Values estimated by a neural network for known or invented materials

- Rb$_{2}$TeBr$_{6}$ (110) surface [Fm$\bar{3}$m]: ML-r2SCAN+rVV10 estimated E$_{gap}$ at the surface 1.94 eV
- Sr$_{4}$Hf$_{3}$O$_{10}$ (105) surface [I4/mmm]: ML-r2SCAN estimated E$_{gap}$ at the surface 3.31 eV
- Gd$_{2}$OTe$_{2}$ (101) surface [Pnma]: ML-r2SCAN estimated E$_{gap}$ at the surface 0.73 eV
- KSbClF3 [I-42m], (102) surface: ML-r2SCAN estimated E$_{gap}$ at the surface 4.20 eV
- Ca2FeNd3O8 [R-3m], (10-11) surface: ML-r2SCAN+U (remark: 4f levels left out) estimated E$_{gap}$ at the surface 1.47 eV
- InAlN$_{2}$ (110) surface [Imm2]: ML-r2SCAN estimated E$_{gap}$ at the surface 1.42 eV
- InSe [R3m], (01-12) surface: ML-r2SCAN+rVV10 estimated E$_{gap}$ at the surface 0.82 eV
- GaTeH (211) surface [I4/m]: ML-r2SCAN+rVV10 estimated E$_{gap}$ at the surface 1.92 eV
- ScGe2SbO8 [I-4m2], (100) surface: ML-r2SCAN estimated E$_{gap}$ at the surface 2.67 eV
- AgCd$_{2}$AlS$_{4}$ (101) surface [I$\bar{4}$2m]: ML-r2SCAN+rVV10 estimated E$_{gap}$ at the surface 1.76 eV
- Cs$_{3}$Ag$_{3}$Sb$_{2}$ (0001) surface [R$\bar{3}$m]: ML-r2SCAN+rVV10 estimated E$_{gap}$ at the surface 1.47 eV
- NiV2O6 [Pbcn], (110) surface: ML-r2SCAN estimated E$_{gap}$ at the surface 1.66 eV
- GeSb$_{2}$O$_{6}$ (001) surface [C2/c]: ML-r2SCAN estimated E$_{gap}$ at the surface 2.61 eV
- CoCuPt$_{2}$O$_{6}$ (010) surface [Cmmm]: ML-r2SCAN estimated E$_{gap}$ at the surface 0.14 eV
- MgHfN$_{2}$ (101) surface [I4$_{1}$/amd]: ML-r2SCAN estimated E$_{gap}$ at the surface 1.14 eV
- SnO$_{2}$ (0001) surface [P$\bar{3}$m1]: ML-r2SCAN+U+rVV10 estimated E$_{gap}$ at the surface 2.56 eV
- Ca$_{2}$Ti$_{3}$O$_{8}$ (100) surface [P4$_{3}$32]: ML-r2SCAN estimated E$_{gap}$ at the surface 3.34 eV
- Al2SbP [I-42d], (102) surface: ML-r2SCAN estimated E$_{gap}$ at the surface 1.09 eV
- Sr$_{2}$CoGe$_{2}$O$_{7}$ (100) surface [P$\bar{4}$2$_{1}$m]: ML-r2SCAN+U estimated E$_{gap}$ at the surface 2.31 eV
- Cs$_{4}$Pa$_{2}$TiCu$_{2}$Se$_{10}$ (010) surface [Cmcm]: ML-r2SCAN+rVV10 estimated E$_{gap}$ at the surface 0.76 eV
- CeTa$_{3}$O$_{9}$ (001) surface [C2/m]: ML-r2SCAN estimated E$_{gap}$ at the surface 0.64 eV
- Ga$_{2}$NP (110) surface [I$\bar{4}$2d]: ML-r2SCAN estimated E$_{gap}$ at the surface 1.56 eV
- Ba$_{2}$WMoO$_{6}$ (110) surface [Fm$\bar{3}$m]: ML-r2SCAN+U estimated E$_{gap}$ at the surface 0.63 eV
- LaCe$_{5}$O$_{12}$ (01$\bar{1}$1) surface [R$\bar{3}$m]: ML-r2SCAN estimated E$_{gap}$ at the surface 1.71 eV